These calculated values have been blurred a little, so none is exact

C on the O sublattice adjacent to Sr substituting for Hf in baddeleyite-type HfO2 was studied in approximate HSE06, where its transition level above valence band (-3/-4) equals 3.95 eV.